Estimates, from a fitted model

For each compound: ML-estimated melting temperature T_m [kelvins]; ML-estimated elastic modulus E [GPa]
Nb1 Ta2, 3009 152
Au1 Na5 O12, 691 46.9
Mg2 Pd1, 1085 75
Ge0.45Sn0.55, 688 74
Cu2 Nb1 O6 Sc1, 1809 148
Nd1 Sc1, 1339 55
Ga3 Sb1, 496 72
Al1 F2, 688 52
Co20 Pt11 (R-3), 1741 229
Cd1 Li2 Si1 Te4, 947 30.4
FeY1.8Bi0.2O4, 2013 144
Br1 Cl1, 219 11.9
Lu0.75B0.25I3, 791 17.7
K1 Pd1, 835 26.8
Pd3 S5, 953 58
Co8 Gd26 Sr9, 975 36.7